CuMg2GaSe4 (space group I-42m), V_Cu | ML-r2SCAN with HSE06 band edges (remark: further charges may be stable) | E(1-/0) - E_VBM 0.28 eV
SrCaZnP2 (space group Cmc21), Pt_Ca | ML-r2SCAN with HSE06 band edges (remark: further charges may be stable) | E(1-/0) - E_VBM 0.55 eV
AsP5 (space group Cm), Se_P | ML-HSE06 (remark: further charges may be stable) | E(1-/0) - E_VBM 0.44 eV
LiAlGeS4 (space group I-4), Ge on Al's site | ML-r2SCAN with HSE06 band edges (remark: further charges may be stable) | E(1-/0) - E_VBM 2.74 eV
FeBe3H4 (space group P-43m), Fe_Be | ML-r2SCAN with HSE06 band edges (remark: further charges may be stable) | E(1-/0) - E_VBM 2.17 eV
Ba2TiS4 (space group Pnma), Nb_Ti | ML-DD-RSH-CAM (remark: further charges may be stable) | E(1-/0) - E_VBM 3.24 eV
Mg2GaPN4 (space group Pmn21), Co on Mg's site | ML-HSE06 (remark: further charges may be stable) | E(1-/0) - E_VBM 3.60 eV
LaYTeO6 (space group P-31c), N_O | ML-r2SCAN with HSE06 band edges (remark: further charges may be stable) | E(1-/0) - E_VBM 2.64 eV